Machine-learning estimates, not calculations

crystal; space group; system; theory; remark; result
wurtzite AlN; P63mc; S_N-Sn_Al pair; estimated HSE06; shallow levels aren't counted; transition level above valence band (+2/0) 3.56 eV
GaN; -; Pd_i [+1], wurtzite; ML-estimated r2SCAN; -; hopping barrier for long-range diffusion 0.64 eV
polar orthorhombic HfO2; -; substitutional La on the Hf site directly beside F on the O sublattice; ML-estimated HSE06; -; pair binding energy (F_O(+1) + La_Hf(0) → F_O–La_Hf(+1)) 0.25 eV
Hf0.5Zr0.5O2 in hafnia's polar orthorhombic form, with Hf and Zr in alternate (001) planes; -; Re on Hf's site next to Zn on Zr's site; estimated HSE06; -; binding energy (positive if they attract) (Re_Hf(0) + Zn_Zr(-2) → Re_Hf–Zn_Zr(-2)) 0.22 eV
zinc-blende AlAs; -; I on interstitial sites with charge -1; ML-estimated r2SCAN; -; migration enthalpy 1.22 eV
fluorite CeO2; -; Be in place of one Ce atom beside Be at a Ce site; ML-estimated HSE06; shallow levels aren't counted; CBM-referenced depth of ε(-2/-4) 1.74 eV
cuprite Cu2O; -; nearest-neighbour pair of the O monovacancy and one Fe atom in an interstitial position; estimated HSE06; shallow levels aren't counted; transition level above valence band (+1/0) 1.59 eV
baddeleyite (ZrO2); -; nearest-neighbor pair of an extra, interstitial F atom and Si at an O site; ML-HSE06; -; energy gain upon Si_O(-2) + F_i(-1) → Si_O–F_i(-3) 0.13 eV
cubic Sc2O3; Ia-3; nearest-neighbor pair of a Be_i interstitial and sodium replacing a scandium atom; ML-estimated HSE06; shallow levels aren't counted; ε(+2/0) referenced to the valence band edge 0.46 eV
β-Si3N4; -; B_Si-S_N pair; surrogate HSE06; shallow levels aren't counted; thermodynamic +1/0 level above the valence band 0.13 eV
Ga2O3; C2/m; mobile interstitial Sb carrying total charge +1, β-phase; surrogate r2SCAN; -; migration barrier 0.52 eV
InGaZnO4; P2/m; Al on Ga's site next to Mn on Ga's site, an ordered alloy; ML-estimated HSE06; shallow levels aren't counted; transition level above valence band (+2/+1) 0.36 eV
3C-SiC; -; Co_i-Na_i complex; estimated HSE06; -; association energy for Co_i(+2) + Na_i(+1) → Co_i–Na_i(+3) -0.78 eV
Nb; -; mobile interstitial F, bcc; ML-predicted r2SCAN; -; migration barrier 0.93 eV
alpha-Al2O3; R-3c; first-neighbour pair formed by Cu at an interstitial site and interstitial Cr; ML-estimated HSE06; shallow levels aren't counted; transition level above valence band (+3/+2) 3.14 eV
tungstenite (WS2); P63/mmc; C on W's site next to interstitial Ni; ML-estimated HSE06; -; binding energy evaluated at mid-gap 1.33 eV
silicon; -; nearest-neighbor pair of a H interstitial and Sc substituting for Si; estimated HSE06; -; binding energy with the Fermi level at the valence band's top 1 eV
LiTaO3; -; S atom at an interstitial site in charge state +2, rhombohedral; estimated HSE06; -; activation energy for migration 1.35 eV
MgO; Fm-3m; Sc on Mg's site next to interstitial Cu; surrogate HSE06; shallow levels aren't counted; charge transition level (+2/0) below the conduction band minimum 1.41 eV
bixbyite In2O3; -; single Cu interstitial immediately neighbouring Be at a site normally held by In; ML-HSE06; -; binding energy associated with Be_In(-1) + Cu_i(+1) → Be_In–Cu_i(0) 1.3 eV
α-quartz SiO2; P3221; 1NN complex of the Ba_Si substitutional defect with Cu at an interstitial site; estimated HSE06; -; binding energy (positive if they attract) (Ba_Si(-2) + Cu_i(-1) → Ba_Si–Cu_i(-3)) -0.18 eV
cubic GaAs; -; Ta_Ga-Be_i complex; ML-predicted HSE06; -; defect-pair binding energy for Ta_Ga(0) + Be_i(+2) → Ta_Ga–Be_i(+2) 0.5 eV
ZnTe; F-43m; Si hopping via vacancies, zinc-blende, on Te's site, paired with a vacancy of Te, charge -2; ML-HSE06; -; migration energy 2.15 eV
3C-GaP; -; Si_Ga substitutional defect and substitutional Cl on the P site on neighbouring sites; surrogate HSE06; shallow levels aren't counted; ε(+1/-1) above the valence band maximum 2.11 eV
wurtzite ZnO; -; complex of Ca replacing a Zn atom and a H atom at an interstitial site; ML-predicted HSE06; -; binding energy (positive if they attract) (Ca_Zn(0) + H_i(+1) → Ca_Zn–H_i(+1)) 0.23 eV
diamond; -; Mg_C-Cu_i pair; ML-predicted HSE06; -; binding energy (positive if they attract) (Fermi level at the valence band's top) 1.48 eV
SiGe, ordered as zinc blende (the real alloy is random); -; Mg at a Ge site paired with a Mn atom at an interstitial site; ML-HSE06; -; binding energy (positive if they attract) (Mg_Ge(-2) + Mn_i(+1) → Mg_Ge–Mn_i(-1)) 1.21 eV
anatase TiO2; -; interstitially diffusing Pd in charge state +4; estimated r2SCAN; -; migration barrier 1.64 eV
litharge-type SnO; -; 0 state of Si(i); ML-estimated HSE06; -; kinetic barrier to long-range diffusion 0.95 eV
cubic Y2O3; -; nearest-neighbor pair of Sc replacing an Y atom and a Cl_O substitution; ML-estimated HSE06; shallow levels aren't counted; E(0/-1) − E_VBM 5.31 eV
zinc-blende InP; -; first-neighbour pair formed by one O atom in place of a host P atom and substitutional As on the P site; estimated HSE06; shallow levels aren't counted; energy of the +1/0 transition above the valence band top 1.15 eV
fluorite-type NiSi2; -; Ge_Si + V_Si complex; ML-predicted r2SCAN; -; rate-limiting migration barrier 1.61 eV